crystal & space group & system & method & remark & result \\
\hline
Co6Si3PtW13 & P-62m & - & ML-DFT (r2SCAN) & - & predicted bandgap energy 0.00 eV \\
film of cubic SrO(100) on rhombohedral BaTiO3(11-20) & - & - & ML-r²SCAN+rVV10 & this method failed a lab check & work of separation W_sep 0.65 J m⁻² \\
amorphous HfO2-SnO2-In2O3-TiO2 (molar ratio 35:27.1:13:24.9) & - & - & ML-r²SCAN+rVV10 & a learned potential made the glass & ρ 7.09 g cm⁻³ \\
HILi2O & Pnma & - & ML-hybrid DFT (HSE06) & - & predicted bandgap energy 5.51 eV \\
amorphous Sb79Mg11La10 oxide & - & - & an ML model of a learned potential & - & ρ 4.59 g cm⁻³ \\
HgCdS (18.75% Hg)/Zn0.75Cd0.25Se0.9375Te0.0625 heterojunction on a (001) ZnSe substrate & - & - & ML-HSE06 + spin-orbit coupling & this method failed a lab check & valence-band edge of Hg0.1875Cd0.8125S above that of Zn0.75Cd0.25Se0.9375Te0.0625 -0.61 eV \\
AlAuMgZr & F-43m & - & ML-DFT (r2SCAN) & - & free-carrier plasma frequency 3.58 eV \\
Tl2Te5O13 & P-1 & - & ML-r²SCAN+rVV10 & - & shear modulus 25.2 GPa \\
BaGdKO3 & Cmce & - & ML-r²SCAN+U and HSE06 & - & ε(0) 18.7 \\
amorphous Fe90Ti10 oxide & - & - & ML-r²SCAN+rVV10 & a learned potential made the glass & ρ 5.04 g cm⁻³ \\
cubic NaBr(100)/orthorhombic Sr2SnS4(010) junction, fit 2 & - & - & ML-r²SCAN+rVV10 with HSE06 band edges & - & valence-band edge of NaBr above that of Sr2SnS4 -1.24 eV \\
amorphous Hf60Nb25Zr15 oxide & - & - & ML-DFT (r2SCAN) & a learned potential made the glass & low-frequency dielectric constant 20.9 \\
(301)-oriented Co4Fe3Si surface & P4/mbm & - & ML-RPBE & - & RPBE-calculated oxygen adsorption energy ΔE_O* -0.51 eV \\
AlGaAs (37.5% Al)/ZnSeTe (93.75% Te) heterojunction on a (001) GaAs substrate & - & - & ML-HSE06 + spin-orbit coupling & this method failed a lab check & valence-band edge of Al0.375Ga0.625As above that of ZnSe0.0625Te0.9375 -0.49 eV \\
Co2Fe3Ge2Ni & R3m & - & ML-DFT (r2SCAN) & - & shear modulus 75 GPa \\
O4ScTa & Cmc21 & Ni_Ta defect & ML-r²SCAN with HSE06 band edges & further charges may be stable & acceptor level (-/0) above Ev 1.23 eV \\
MoO4Sr & P21/c & N_O defect & ML-hybrid DFT (HSE06) & further charges may be stable & donor level (0/+) above Ev 2.37 eV \\
CuO6SnTe & C2/c & - & ML-DFT (r2SCAN) & - & effective hole mass 5.2 m_0 \\
amorphous Mg0.51Si0.49O0.76N0.49 & - & - & ML-DFT (r2SCAN) & a learned potential made the glass & formation energy E_f -2.16 eV atom⁻¹ \\
CsGeNO & Pca21 & - & ML-DFT (r2SCAN) & - & lattice contribution to the thermal conductivity at 300 K (directional average, single isotope per element, r2SCAN + BTE) 2.82 W/m·K \\
LaP3Se5Si2V2 & Pca21 & - & ML-r²SCAN+rVV10 & - & effective hole mass 3.4 m_0 \\
MgB2 contact on Cd2SeTe(001) & - & - & ML-DFT (r2SCAN) & - & interfacial energy σ 0.33 J m⁻² \\
largely disordered PbTa electrode on HfO2 & - & - & ML-DFT (r2SCAN) & a learned potential made the glass; this method failed a lab check & effective work function (EWF) 4.01 eV \\
Dy2Mn3O14Sb3 & C2/m & - & ML-r²SCAN+U & - & heat of formation -2.40 eV atom⁻¹ \\
Mo3ZnSi5 & P3221 & (01-12) surface & ML-RPBE & - & DFT-RPBE CO adsorption energy -1.61 eV \\
two-layer TcTe2 & - & - & ML-r²SCAN+rVV10 & this method failed a lab check & ideal work of separation 0.329 J m⁻² \\
BiDyTe3 & R3m & - & ML-r²SCAN+rVV10 & - & shear modulus 19.3 GPa \\
Na21In3Ga4SiGe7 & C2/m & neutral Na vacancy, Na-rich & ML-DFT (r2SCAN) & - & defect formation enthalpy ΔHf 0.63 eV \\
CuLaOS & P4/nmm & Fe_La defect & ML-hybrid DFT (HSE06) & further charges may be stable & acceptor level (-/0) above Ev 0.43 eV \\
Sc6AsS4 & C2/m & - & ML-DFT (r2SCAN) & - & B0 91 GPa \\
RbKNbCl6 & P-31c & - & ML-r²SCAN+rVV10 & - & predicted bandgap energy 0.52 eV \\
(100)-oriented AlSiTi surface & Fdd2 & - & ML-DFT (r2SCAN) & - & WF 4.01 eV \\